Q: What does ML-r2SCAN+rVV10 with HSE06 band edges give for Sn(100) on Sc2Si2O7(111) (thortveitite structure)?
A: The n-type Schottky barrier height is 2.20 eV.

Q: What does ML-r2SCAN+rVV10 with HSE06 band edges give for the Au(111)/SrF₂(111) interface?
A: The n-type Schottky barrier height is 4.55 eV.

Task: estimate the ML-r2SCAN+rVV10 with HSE06 band edges result for TiAl(101) on GeO2(110) (rutile structure).
Answer: n-type Schottky barrier height 0.48 eV

Q: What does ML-r2SCAN+rVV10 with HSE06 band edges give for Ti(0001) on LaOBr(001) (matlockite structure)?
A: The n-type Schottky barrier height is 1.08 eV.

Task: estimate the ML-r2SCAN+rVV10 with HSE06 band edges result for the Pd(111)/corundum-structured Al₂O₃(011̄2) interface.
Answer: n-type Schottky barrier height 4.69 eV

Task: estimate the ML-r2SCAN+rVV10 with HSE06 band edges result for the Sn(100)/tetragonal zirconia-structured ZrO₂(101) interface.
Answer: n-type Schottky barrier height 1.46 eV

Q: What does ML-r2SCAN+rVV10 with HSE06 band edges give for Zn(0001) on SnO2(101) (rutile structure)?
A: The n-type Schottky barrier height is -0.25 eV.

Q: What does ML-r2SCAN+rVV10 with HSE06 band edges give for the K(110)/Pb-terminated PbTiO₃(100) interface?
A: The n-type Schottky barrier height is 0.47 eV.